Rough figures, taken from calculations and perturbed at random

| Compound | Space group | Case | Functional | Remark | Result |
|---|---|---|---|---|---|
| α-quartz GeO2 | P3121 | nearest-neighbor pair of yttrium substituting for germanium and yttrium at a germanium site | approximate HSE06 | Y_Ge–Y_Ge(-2) has rearranged away from the named sites | E_C − ε(0/-2) 2.65 eV |
| bulk 2H-MoS2 | - | O_S-H_i pair | approximate HSE06 | - | E_C − ε(+1/0) 0.19 eV |